Machine-learning estimates, not calculations

With ML-estimated r2SCAN+rVV10, we obtain for P63/mmc Ti(0001) on I4/mcm Mo2B(101) a work of separation of 5.23 J m-2.
With ML-estimated r2SCAN+rVV10, we obtain for LaPd₃(100) [Pm3̄m] on a Sr₂Sn(001) [Pnma] substrate (remark: this method failed a lab check: work of separation) a work of separation of 2.21 J m-2.
Calculations on YVO₄(100) [I4₁/amd] on a ZnO(101̄0) [P6₃mc] substrate with ML-estimated r2SCAN+rVV10 yield a work of separation of 0.73 J m-2.
Calculations on P63mc GaN(11-20) on Pnma CaSnO3(100) with ML-estimated r2SCAN+rVV10 yield a work of separation of 1.77 J m-2.
With ML-estimated r2SCAN+rVV10, we obtain for Bi₂MoO₆(120) [Pca2₁] on a TlBr(110) [Pm3̄m] substrate a work of separation of 0.39 J m-2.
Calculations on Ti(0001) [P6₃/mmc] on a Pd₂Ge(112̄1) [P6̄2m] substrate with ML-estimated r2SCAN+rVV10 yield a work of separation of 4.14 J m-2.
Calculations on Rh(001) on La-ended La2SiO5(010) (X1 oxyorthosilicate structure) with ML-estimated r2SCAN+rVV10 (remark: this method failed a lab check: a work of adhesion's change between two substrates) yield a work of separation of 1.29 J m-2.
With ML-estimated r2SCAN+rVV10, we obtain for Si(110) [Fd3̄m] on a BeS(110) [F4̄3m] substrate a work of separation of 0.9 J m-2.
Calculations on InS(100) [Pnnm] on a ScF₃(110) [Pm3̄m] substrate with ML-estimated r2SCAN+rVV10 yield a work of separation of 0.44 J m-2.
With ML-estimated r2SCAN+rVV10, we obtain for AuZn(110) [Pm3̄m] on a Bi(0001) [R3̄m] substrate a work of separation of 0.89 J m-2.
With ML-estimated r2SCAN+rVV10, we obtain for Pt₃Sn(111) bonded to B-ended ScB₂(0001) (remark: this method has passed no lab check, and failed one on pairs that react) a work of separation of 3.67 J m-2.
With ML-estimated r2SCAN+rVV10, we obtain for I4/mmm Ba2PbO4(110) on I4/mmm Ca4P2O(001) a work of separation of 1.19 J m-2.
Calculations on YSi₂(103) [I4₁/amd] on a LaCuO₂(011̄2) [R3̄m] substrate with ML-estimated r2SCAN+rVV10 (remark: this method failed a lab check: work of separation) yield a work of separation of 1.09 J m-2.
With ML-estimated r2SCAN+rVV10, we obtain for NaScO₂(101̄4) [R3̄m] on a MgO(100) [Fm3̄m] substrate a work of separation of 0.67 J m-2.
Calculations on Ni₂Si(101) [Pnma] on a ZrB₂(112̄0) [P6/mmm] substrate with ML-estimated r2SCAN+rVV10 yield a work of separation of 4.35 J m-2.
With ML-estimated r2SCAN+rVV10, we obtain for ZrN(100) [Fm3̄m] on a ScPtSb(100) [F4̄3m] substrate (remark: this method failed a lab check: work of separation) a work of separation of 1.88 J m-2.
Calculations on Sb(0001) [R3̄m] on a BiOF(001) [P4/nmm] substrate with ML-estimated r2SCAN+rVV10 (remark: this method failed a lab check: work of separation) yield a work of separation of 0.28 J m-2.
Calculations on FeAl₃Si₂(001) [Pbcn] on an Al(110) [Fm3̄m] substrate with ML-estimated r2SCAN+rVV10 yield a work of separation of 2.19 J m-2.
With ML-estimated r2SCAN+rVV10, we obtain for AuSn(101̄1) [P6₃/mmc] on an AlP(110) [F4̄3m] substrate (remark: this method failed a lab check: work of separation) a work of separation of 1.08 J m-2.
Calculations on Cu(111) bonded to B-ended ScB₂(112̄1) with ML-estimated r2SCAN+rVV10 (remark: this method has passed no lab check, and failed one on pairs that react) yield a work of separation of 3.68 J m-2.
Calculations on Co₂MnSi(110) [Fm3̄m] on a BiOI(001) [P4/nmm] substrate with ML-estimated r2SCAN+rVV10 (remark: this method failed a lab check: work of separation) yield a work of separation of 0.42 J m-2.
Calculations on I-43d Cu15Si4(100) on F-43m CdTe(100) with ML-estimated r2SCAN+rVV10 (remark: this method failed a lab check: work of separation) yield a work of separation of 1.05 J m-2.
Calculations on NdScO₃(001) [Pnma] on a CaCd₂As₂(0001) [P3̄m1] substrate with ML-estimated r2SCAN+rVV10 yield a work of separation of 0.79 J m-2.
Calculations on F-43m ZnS(100) on P-4m2 Ga2AsP(112) [zincblende (110)] with ML-estimated r2SCAN+rVV10 yield a work of separation of 1.02 J m-2.